Surrogate-model predictions

Compound & Method & Remark & Result \\
\hline
film of Al3Sc (111) on rutile-type MgF2 (101) & surrogate r2SCAN+rVV10 & this method failed a lab check: a work of adhesion's change between two substrates & reversible work per unit area to separate the interface into two free surfaces 0.78 J/m2 \\
PtSn2 (111) [Fm-3m] on top of Be (0001) [P63/mmc] & surrogate r2SCAN+rVV10 & - & work per unit area to separate the interface into two free surfaces 1.3 J/m2 \\
Pm-3m KMgF3(110) on Pmc21 AlInN2(100) [wurtzite (11-20)] & surrogate r2SCAN+rVV10 & - & work per unit area to separate the interface into two free surfaces 1.47 J/m2 \\
I-42d CuAlS2(110) on Fm-3m GeTe(110) & surrogate r2SCAN+rVV10 & - & work per unit area to separate the interface into two free surfaces 0.37 J/m2 \\
W (110) [Im-3m] on top of Ni2Si (001) [Pnma] & surrogate r2SCAN+rVV10 & - & work per unit area to separate the interface into two free surfaces 4.87 J/m2 \\
ThRh3 (110) [Pm-3m] on top of Li (100) [Im-3m] & surrogate r2SCAN+rVV10 & - & work per unit area to separate the interface into two free surfaces 2.77 J/m2 \\
Nb3S4 (10-10) [P63/m] on top of MnPt (110) [P4/mmm] & surrogate r2SCAN+rVV10 & - & work per unit area to separate the interface into two free surfaces 1.82 J/m2 \\
ThTe (110) [Pm-3m] on top of Cu2SiSe3 (010) [Cc] & surrogate r2SCAN+rVV10 & this method failed a lab check: work of separation & work per unit area to separate the interface into two free surfaces 1.6 J/m2 \\
Nb (110) [Im-3m] on top of WS2 (0001) [P63/mmc] & surrogate r2SCAN+rVV10 & this method failed a lab check: work of separation & work per unit area to separate the interface into two free surfaces 1.46 J/m2 \\
TaAs2 (20-1) [C2/m] on top of YSi (111) [Cmcm] & surrogate r2SCAN+rVV10 & - & work per unit area to separate the interface into two free surfaces 2.29 J/m2 \\
LaRu2 (111) [Fd-3m] on top of NbSb2 (10-1) [C2/m] & surrogate r2SCAN+rVV10 & - & work per unit area to separate the interface into two free surfaces 2.24 J/m2 \\
Im-3m Na(110) on P4/nmm PrOBr(001) & surrogate r2SCAN+rVV10 & this method failed a lab check: work of separation & work per unit area to separate the interface into two free surfaces 0.25 J/m2 \\
Ag2BaSnS4 (001) [I222] on top of CaO2 (001) [I4/mmm] & surrogate r2SCAN+rVV10 & - & work per unit area to separate the interface into two free surfaces 0.33 J/m2 \\
ZrSi2 (001) [Cmcm] on top of C (110) [Fd-3m] & surrogate r2SCAN+rVV10 & this method failed a lab check: work of separation & work per unit area to separate the interface into two free surfaces 4.18 J/m2 \\
Co (0001) [P63/mmc] on top of Ba2ZnN2 (001) [I4/mmm] & surrogate r2SCAN+rVV10 & this method failed a lab check: work of separation & work per unit area to separate the interface into two free surfaces 1 J/m2 \\
P6/mmm YSi2(11-20) on P-3m1 Zr5Te6(10-10) & surrogate r2SCAN+rVV10 & - & work per unit area to separate the interface into two free surfaces 1.24 J/m2 \\
Ir2Si (100) [Pnma] on top of SrPd5 (0001) [P6/mmm] & surrogate r2SCAN+rVV10 & - & work per unit area to separate the interface into two free surfaces 3.74 J/m2 \\
film of Rh (111) on ilmenite-type ZnTiO3 (10−14) & surrogate r2SCAN+rVV10 & this method failed a lab check: a work of adhesion's change between two substrates & reversible work per unit area to separate the interface into two free surfaces 1.39 J/m2 \\
Bi (01-12) [R-3m] on top of ScAl3 (111) [Pm-3m] & surrogate r2SCAN+rVV10 & - & work per unit area to separate the interface into two free surfaces 1.35 J/m2 \\
I4/mmm WSi2(001) on Pm-3m Ni3Ge(100) & surrogate r2SCAN+rVV10 & - & work per unit area to separate the interface into two free surfaces 5.67 J/m2 \\
SrCl2 (110) [Fm-3m] on top of LaOCl (001) [P4/nmm] & surrogate r2SCAN+rVV10 & - & work per unit area to separate the interface into two free surfaces 0.29 J/m2 \\
BiI3 (01-12) [R-3] on top of Sb2Te2Se (0001) [R-3m] & surrogate r2SCAN+rVV10 & - & work per unit area to separate the interface into two free surfaces 0.2 J/m2 \\
Fm-3m Ag(110) on Pm-3n Mo3Si(110) & surrogate r2SCAN+rVV10 & - & work per unit area to separate the interface into two free surfaces 3.27 J/m2 \\
LaMg2 (111) [Fd-3m] on top of MgAu (111) [Pm-3m] & surrogate r2SCAN+rVV10 & - & work per unit area to separate the interface into two free surfaces 2.33 J/m2 \\